Neural-network predictions for materials that may not exist (not simulated directly)

crystal & symmetry & system & theory & remark & formation energy with Fermi level at valence band top (charge +1) [eV] \\
\hline
TiP$_{2}$O$_{7}$ & P$\bar{4}$2m, no. 111 & nitrogen-for-oxygen substitution (NO), at the allowed chemical potentials that minimize its formation energy & ML-r2SCAN with HSE06 band edges & further charges may be stable & 1.61 \\
Ba$_{2}$Y$_{2}$O$_{5}$ & C2/m, no. 12 & nitrogen-for-oxygen substitution (NO), at the allowed chemical potentials that minimize its formation energy & ML-r2SCAN with HSE06 band edges & further charges may be stable & 0.87 \\
Cu$_{2}$CdGeSe$_{4}$ & I$\bar{4}$2m, no. 121 & antimony-for-germanium substitution (SbGe), at the allowed chemical potentials that minimize its formation energy & ML-r2SCAN with HSE06 band edges & further charges may be stable & 0.56 \\
Ba2ZnSb2 & Ibam & Tb on Ba's site, in the growth that favours it most & ML-r2SCAN+rVV10 with HSE06 band edges & further charges may be stable & 0.57 \\
Tl$_{2}$Si$_{3}$O$_{9}$ & P6$_{3}$/m, no. 176 & interstitial hydrogen (H$_\text{i}$), at the allowed chemical potentials that minimize its formation energy & ML-r2SCAN with HSE06 band edges & further charges may be stable & -1.86 \\
WO$_{3}$ & Pbcn, no. 60 & fluorine-for-oxygen substitution (FO), at the allowed chemical potentials that minimize its formation energy & ML-r2SCAN with HSE06 band edges & further charges may be stable & -2.88 \\
Cu$_{2}$TlAlS$_{4}$ & I$\bar{4}$2m, no. 121 & magnesium-for-copper substitution (MgCu), at the allowed chemical potentials that minimize its formation energy & ML-r2SCAN with HSE06 band edges & further charges may be stable & -0.28 \\
Cu$_{2}$In$_{2}$Te$_{3}$S & C2, no. 5 & fluorine-for-tellurium substitution (FTe), at the allowed chemical potentials that minimize its formation energy & ML-r2SCAN+rVV10 with HSE06 band edges & further charges may be stable & 0.98 \\
BaSbO2Cl & Cmcm & interstitial H, in the growth that favours it most & ML-r2SCAN with HSE06 band edges & further charges may be stable & -0.56 \\
In$_{2}$SnO$_{5}$ & Cmcm, no. 63 & antimony-for-indium substitution (SbIn), at the allowed chemical potentials that minimize its formation energy & ML-r2SCAN with HSE06 band edges & further charges may be stable & -2.25 \\
CaTlF$_{5}$ & C2/c, no. 15 & lanthanum-for-calcium substitution (LaCa), at the allowed chemical potentials that minimize its formation energy & ML-r2SCAN with HSE06 band edges & further charges may be stable & -3.51 \\
HfNiSn & F$\bar{4}$3m, no. 216 & vacancy on the tin sublattice (VSn), at the allowed chemical potentials that minimize its formation energy & ML-r2SCAN with HSE06 band edges & further charges may be stable & 3.79 \\
HgZn2Se3 & Cc & Cl on Se's site, in the growth that favours it most & ML-r2SCAN+rVV10 with HSE06 band edges & further charges may be stable & -0.37 \\
Bi$_{2}$AsS$_{2}$ & C2/m, no. 12 & bromine-for-sulfur substitution (BrS), at the allowed chemical potentials that minimize its formation energy & ML-r2SCAN+rVV10 with HSE06 band edges & further charges may be stable & 0.00 \\
ordered Hg$_{0.25}$Zn$_{0.75}$Te & Pmn2$_{1}$, no. 31 & fluorine-for-tellurium substitution (FTe), at the allowed chemical potentials that minimize its formation energy & ML-r2SCAN+rVV10 with HSE06 band edges & further charges may be stable & 0.89 \\
Al$_{2}$S$_{3}$ & Imm2, no. 44 & silicon-for-aluminum substitution (SiAl), at the allowed chemical potentials that minimize its formation energy & ML-r2SCAN with HSE06 band edges & further charges may be stable & -0.70 \\
AuAlSe$_{2}$ & I$\bar{4}$2d, no. 122 & fluorine-for-selenium substitution (FSe), at the allowed chemical potentials that minimize its formation energy & ML-r2SCAN with HSE06 band edges & further charges may be stable & 1.02 \\
Te & P3121 & Br on Te's site, in the growth that favours it most & ML-r2SCAN+rVV10 with HSE06 band edges & further charges may be stable & 0.84 \\
LiInI$_{2}$ & Pnma, no. 62 & indium antisite on the lithium site (InLi), at the allowed chemical potentials that minimize its formation energy & ML-r2SCAN+rVV10 with HSE06 band edges & further charges may be stable & -0.26 \\
C$_{21}$H$_{15}$NS$_{2}$ & P$\bar{1}$, no. 2 & oxygen-for-nitrogen substitution (ON), at the allowed chemical potentials that minimize its formation energy & ML-r2SCAN+rVV10 with HSE06 band edges & further charges may be stable & 0.36 \\
HgGa4Sb4Te & R3m & F on Te's site, in the growth that favours it most & ML-r2SCAN+rVV10 with HSE06 band edges & further charges may be stable & 1.05 \\
ScAgS$_{2}$ & P2$_{1}$2$_{1}$2$_{1}$, no. 19 & vacancy on the scandium sublattice (VSc), at the allowed chemical potentials that minimize its formation energy & ML-r2SCAN with HSE06 band edges & further charges may be stable & 1.96 \\
Zn$_{2}$TiO$_{4}$ & P4$_{3}$22, no. 95 & interstitial hydrogen (H$_\text{i}$), at the allowed chemical potentials that minimize its formation energy & ML-r2SCAN with HSE06 band edges & further charges may be stable & -1.64 \\
orthorhombic CaSiN$_{2}$ & - & oxygen-for-nitrogen substitution (ON), at the allowed chemical potentials that minimize its formation energy & ML-r2SCAN with HSE06 band edges & further charges may be stable & -1.73 \\